# Predictions of a model fitted to DFT for known or invented materials

Q: What does ML-r²SCAN give for Ca$_2$Se$_2$Pb (space group P4/mbm)?
A: The lowest plasmon is 7 eV.

Q: What does ML-r²SCAN give for AuPt$_2$Sr$_8$ (space group Immm)?
A: The lowest plasmon is 7 eV.

Task: estimate the ML-r²SCAN result for Rh2SrSb (space group Pmn21).
Answer: lowest plasmon 13 eV

Q: What does ML-r²SCAN give for BiTaHf (space group Pnma)?
A: The lowest plasmon is 18 eV.

Q: What does ML-r²SCAN give for O3Ru8Sb8 (space group P4/mmm)?
A: The lowest plasmon is 19 eV.

Task: estimate the ML-r²SCAN result for PdNiTiMg (space group F$\bar{4}$3m).
Answer: lowest plasmon 13 eV

Task: estimate the ML-r²SCAN result for SnAgZr (space group Pnma).
Answer: lowest plasmon 14 eV

Task: estimate the ML-r²SCAN result for Zr$_2$NIn (space group P4/mmm).
Answer: lowest plasmon 14 eV

Task: estimate the ML-r²SCAN result for Ni$_2$RhSc$_2$ (space group Immm).
Answer: lowest plasmon 11 eV

Task: estimate the ML-r²SCAN result for Hf3Ag3Sb2C (space group Cmcm).
Answer: lowest plasmon 15 eV

Task: estimate the ML-r²SCAN result for AlNiCa (space group Pbcm).
Answer: lowest plasmon 13 eV

Task: estimate the ML-r²SCAN result for Al$_3$Pd$_3$ZrY$_2$ (space group Amm2).
Answer: lowest plasmon 14 eV

Task: estimate the ML-r²SCAN result for Li2Sn2IrRh3 (space group P4/mmm).
Answer: lowest plasmon 17 eV

Task: estimate the ML-r²SCAN result for Sn$_5$Ca$_7$ (space group C2/m).
Answer: lowest plasmon 12 eV

Task: estimate the ML-r²SCAN result for SnGa$_{12}$Mg$_3$ (space group P4/mmm).
Answer: lowest plasmon 13 eV

Q: What does ML-r²SCAN give for Ti2NiZn3 (space group P6/mmm)?
A: The lowest plasmon is 15 eV.

Q: What does ML-r²SCAN give for Pd$_2$AgCu$_6$Sc$_4$Ba$_8$ (space group I$\bar{4}$3m)?
A: The lowest plasmon is 9 eV.

Task: estimate the ML-r²SCAN result for InAg$_2$Ba (space group P6$_3$/mmc).
Answer: lowest plasmon 8 eV

Task: estimate the ML-r²SCAN result for Ag$_2$TeIr$_4$Pd$_8$Pt$_3$ (space group Fddd).
Answer: lowest plasmon 21 eV

Task: estimate the ML-r²SCAN result for GaNi$_5$Co$_2$ (space group Fmmm).
Answer: lowest plasmon 13 eV

Task: estimate the ML-r²SCAN result for Au$_7$MgCa$_2$ (space group P$\bar{4}$m2).
Answer: lowest plasmon 9 eV

Task: estimate the ML-r²SCAN result for AuIrIn (space group R3m).
Answer: lowest plasmon 13 eV

Q: What does ML-r²SCAN give for Ca$_2$Ga$_4$Sc$_2$Au$_3$ (space group P$\bar{3}$m1)?
A: The lowest plasmon is 13 eV.

Task: estimate the ML-r²SCAN result for AlFeY$_3$ (space group Cmcm).
Answer: lowest plasmon 13 eV